Properties predicted by machine learning for real and hypothetical materials

With an ML model of a dielectric-dependent hybrid+SOC, we obtain for the NaSbO3/La0.5Y0.5ScO3 heterojunction, (001) orientation, at the in-plane lattice constant of SrHfO3 (remark: this method failed a lab check) a CBO (second layer relative to the first layer) of 3.9 eV.

With ML-r²SCAN, we obtain for TaCu2Sr3O9 in No. 164 a Drude plasma frequency of 1.7 eV.

With ML-r2SCAN with HSE06's shift, we obtain for melt-quenched amorphous B-Ca-Al-Si-O (cation ratio B:Ca:Al:Si = 53:27:11:9) (remark: a learned potential made the glass; this method failed a lab check) a predicted optical band gap (Tauc) of 6.9 eV.

Calculations on PtK2Se2 in No. 71 with ML-r2SCAN+rVV10 yield a predicted band gap of 1.3 eV.